Rough figures, taken from calculations and perturbed at random.

With approximate HSE06, the (1+/1-) CTL above the VBM for C on O's site next to La on Hf's site in HfZrO4 (Pc, an ordered alloy) is about 3.2 eV.
For the Mg–vacancy pair moving on the Ga sublattice in zinc-blende GaP (net charge -4) (remark: The guest and the vacancy have formal charges of one sign, so they may repel, and be kept together only by the definition; In r2SCAN a form with the empty site further from the guest, or the host further rearranged, lies up to 0.3 eV below the lowest compact form; The r2SCAN search in 216 sites also met a path whose top is at only about 1.8 eV), approximate HSE06 gives the migration barrier for 3D percolation as 2.32 eV.
According to approximate HSE06, the metastable (1-/2-) CTL above the VBM for a defect pair of a substitutional Ag impurity at the Zn site and the H interstitial (Ag_{Zn}–H_{i}) in zinc-blende ZnS equals about 2.91 eV.
This section concerns I41/amd Sn(100) on R-3m GeSb2Te4(0001) (remark: this method failed a lab check: work of separation), whose ideal work of separation in approximate r2SCAN+rVV10 is about 0.43 J/m².
Checked the approximate PBE0 binding energy for La_{Hf}¹⁻ + La_{Hf}¹⁻ -> (La_{Hf}–La_{Hf})²⁻ (positive means attraction) for a defect pair of a substitutional La impurity at the Hf site and a substitutional La impurity at the Hf site (LaHf–LaHf) in HfO2 (Pca21) and got about -0.1 eV.
[approximate HSE06] The binding energy for neutral pair from neutral constituents (positive means attraction) for a vacancy of O next to a vacancy of O in wurtzite BeO (P63mc) is 0.3 eV.
For a defect pair of a substitutional N impurity at the S site and a substitutional N impurity at the S site (NS–NS) in tungstenite (WS2) (P63/mmc), the binding energy for neutral pair from neutral constituents (positive means attraction) expected from approximate HSE06 is -0.62 eV.
The approximate HSE06 prediction for the segregation energy relative to bulk germanium of an interfacial In_Ge or In_Si defect in the Ge/Si(001) heterostructure (1.69×10¹⁴ atoms/cm²) is about 0.1 eV.
The approximate PBE0 prediction for the binding energy for C_{O}²⁻ + N_{O}¹⁻ -> (C_{O}–N_{O})³⁻ (positive means attraction) of a defect pair of a substitutional C impurity at the O site and a substitutional N impurity at the O site (CO–NO) in α-quartz SiO2 (remark: C_O–N_O(-3) may not be converged) is -1.4 eV.
When the H interstitial (H_{i}) in wurtzite BeO is treated with approximate HSE06, the metastable (1+/0) CTL above the VBM is 6.32 eV.
For the shift in the Schottky barrier for electrons for a substitutional sulfur dopant at the amorphous-Ti0.50Si0.50-on-Si contact (wide sample 3, atomic layer 1, Si site 7, neighbouring atoms: 5 Ti and 2 Si), the approximate r2SCAN (VASP, unrelaxed) value is about -0.1 eV.
[approximate r2SCAN] The migration barrier for 3D percolation for H migration by the interstitial mechanism in GaAs (F-43m, zinc-blende, charge -1) is about 0.77 eV.
For a defect pair of a substitutional La impurity at the Zr site and a substitutional N impurity at the O site (LaZr–NO) in zircon (ZrSiO4), approximate HSE06 gives the binding energy for neutral pair from neutral constituents (positive means attraction) as 1.2 eV.
When Cl interstitial migration in tetragonal ZrO2 (singly negative) (remark: The r2SCAN search in the smaller supercell gave a path whose top lies 0.7 eV above this path's highest saddle in that same cell; With this defect the whole of the smaller supercell can distort from the tetragonal structure, and fall in r2SCAN by 1.8 eV; The lowest form's or the saddle's largest moves, in the smaller cell and then in HSE06, add up to over 0.8 Å, so HSE06's value is less sure) is treated with approximate r2SCAN, the migration barrier within the (0 0 1) plane is about 0.8 eV.
Approximate HSE06 partitioning energy (bulk Si0.5Ge0.5 minus bulk Si) for interstitial copper at the interface of Si0.5Ge0.5 grown on (111)-oriented silicon (1.95×10¹⁴ atoms/cm²) (remark: another sort of site lies lower; the alloy is an ordered stand-in): about 0.20 eV.
For a system consisting of a defect pair of a substitutional Ge impurity at the Al site and a substitutional Ge impurity at the Al site (GeAl–GeAl) in wurtzite AlN, the approximate HSE06 binding energy for neutral pair from neutral constituents (positive means attraction) is 2.0 eV.
